According to ML-r2SCAN, FeCo2AlC (P4/mmm) has a phonon-limited resistivity at 300 K of 33.4 μΩ cm.

At the ML-r2SCAN level, Mo3OsIr3 (P63/m) shows a phonon-limited resistivity at 300 K of 30.6 μΩ cm.

According to ML-r2SCAN, Li2RhAs (F-43m) has a phonon-limited resistivity at 300 K of 35.6 μΩ cm.

At the ML-r2SCAN level, ThMg35B72 (Amm2) shows a phonon-limited resistivity at 300 K of 16.6 μΩ cm.

According to ML-r2SCAN, HfTa4C4N (I4/mmm) has a phonon-limited resistivity at 300 K of 26.0 μΩ cm.

According to ML-r2SCAN, CaLa3Ir8 (R3m) has a phonon-limited resistivity at 300 K of 112 μΩ cm.

At the ML-r2SCAN level, TaPdTe2 (P2_1/c) shows a phonon-limited resistivity at 300 K of 147 μΩ cm.

At the ML-r2SCAN level, Co8IrS8 (Fm-3m) shows a phonon-limited resistivity at 300 K of 35.6 μΩ cm.

According to ML-PBEsol, RhPt6Au (C2/m) has a phonon-limited resistivity at 300 K of 19.1 μΩ cm.

According to ML-r2SCAN, Nb12Ga3GeRu16 (I4/mmm) has a phonon-limited resistivity at 300 K of 91 μΩ cm.

At the ML-r2SCAN level, MgTi2Cu6P5 (Pm) shows a phonon-limited resistivity at 300 K of 64 μΩ cm.

At the ML-PBEsol level, Ba3Fe2Ge4O (C2/m) shows a phonon-limited resistivity at 300 K of 145 μΩ cm.

According to ML-r2SCAN, La2NiSi3 (Fmmm) has a phonon-limited resistivity at 300 K of 58 μΩ cm.

At the ML-r2SCAN level, La2CoGe (P2_1/m) shows a phonon-limited resistivity at 300 K of 179 μΩ cm.

At the ML-r2SCAN level, Zr2Nb2C3 (C2/m) shows a phonon-limited resistivity at 300 K of 24.1 μΩ cm.

At the ML-r2SCAN level, HfW4N5 (R-3m) shows a phonon-limited resistivity at 300 K of 37.0 μΩ cm.

At the ML-r2SCAN level, HfScZn6N6 (R-3m) shows a phonon-limited resistivity at 300 K of 39.4 μΩ cm.

At the ML-PBEsol level, Ta2Ni2C3 (C2/m) shows a phonon-limited resistivity at 300 K of 40.7 μΩ cm.

According to ML-r2SCAN, LiSn (I4_1/amd) has a phonon-limited resistivity at 300 K of 22.9 μΩ cm.

According to ML-r2SCAN, ScPt3 (P4/mbm) has a phonon-limited resistivity at 300 K of 17.2 μΩ cm.

At the ML-r2SCAN level, Zr3MnAs4 (Pm-3m) shows a phonon-limited resistivity at 300 K of 38.0 μΩ cm.

At the ML-r2SCAN level, RhPt3Si2 (P-4m2) shows a phonon-limited resistivity at 300 K of 6.8 μΩ cm.

At the ML-r2SCAN level, SrY2In2 (P4/mbm) shows a phonon-limited resistivity at 300 K of 80 μΩ cm.

According to ML-PBEsol, Co2NbGa (Fm-3m) has a phonon-limited resistivity at 300 K of 38.6 μΩ cm.